# Values estimated by a neural network for real and hypothetical materials

Formula & Space group & Theory & States at the Fermi level [per eV per atom] \\
\hline
La2Ir3Pd4Ge & P-4m2 & ML-r²SCAN & 0.638 \\